Output of a DFT surrogate for known or invented materials

amorphous Si51Al49 oxynitride with 65% N | ML-r2SCAN+rVV10 (remark: a learned potential made the glass) | Young's modulus E: 205 GPa